Calculated results with some random noise added

crystal & space group & case & method & remark & result \\
\hline
silicon & - & B-on-Si substitution directly beside In occupying one Si site & approximate HSE06 & - & complex binding energy, B_Si(-1) + In_Si(0) → B_Si–In_Si(-1) -0.26 eV \\
w-AlN & - & nearest-neighbour pair of a vacancy on the N sublattice and the Ge-on-Al substitution & approximate HSE06 & Ge_Al–v_N(-4) may not be converged & binding energy of the complex formed via Ge_Al(-1) + v_N(-2) + e⁻ → Ge_Al–v_N(-4) 4.06 eV \\
polar orthorhombic HfO2 & - & La in place of one Hf atom next to a H interstitial & approximate HSE06 & - & binding energy (positive if they attract) (Fermi level at mid-gap) 0.48 eV \\
zinc-blende ZnS & - & S vacancy as a nearest neighbour of Al on the Zn sublattice & approximate HSE06 & - & complex binding energy, Al_Zn(+1) + v_S(-2) → Al_Zn–v_S(-1) 0.82 eV \\
4H-SiC & - & carbon atom occupying a silicon site next to a vacancy on the silicon site & approximate HSE06 & C_Si–v_Si can rearrange into a lower defect; v_Si can rearrange into a lower defect & binding energy of the -2 complex 0.19 eV \\
monoclinic ZrO2 & P21/c & nearest-neighbour configuration of substitutional Ti on the Zr site and a vacancy on the O sublattice & approximate HSE06 & - & fixed-charge binding energy (q = +1) 1.31 eV \\
diamond-cubic Ge & Fd-3m & tin substituting for germanium beside nitrogen in place of one germanium atom & approximate HSE06 & - & binding energy with pair and constituents neutral 0.63 eV \\
zinc-blende InP & F-43m & Cd_In-P_In pair & approximate HSE06 & - & neutral binding energy 1.79 eV \\